- LaYLu2Si4O14 in P-1: ML-DFT-r2SCAN electron effective mass m* 3.9 m_e
- non-crystalline La0.74Zr0.26OxNy (N/(N+O) = 0.05): ML-r2SCAN with HSE06's shift (remark: a learned potential made the glass; this method failed a lab check) predicted optical band gap (Tauc) 4.02 eV